Estimated by a model fitted to DFT

According to surrogate HSE06, a complex of Hf substituting for Mo and Sc in place of one Mo atom in 2H-MoS2 (space group P63/mmc) has an equilibrium binding energy at mid-gap of -0.38 eV.
According to ML-predicted HSE06, the Te_P-Mn_i complex in zinc-blende GaP has an association energy for Te_P(+1) + Mn_i(0) → Te_P–Mn_i(+1) of 0.08 eV.
According to ML-predicted HSE06, an Ag atom occupying a Zn site next to a Ca atom occupying a Zn site in wurtzite ZnO (space group P63mc) has a binding energy (positive if they attract) (Ag_Zn(-1) + Ca_Zn(0) → Ag_Zn–Ca_Zn(-1)) of 0.03 eV.
At the ML-predicted HSE06 level, Ca on Al's site next to Mn on Al's site in 2H-AlN shows a binding energy (positive if they attract) (Fermi level at mid-gap) of -0.2 eV.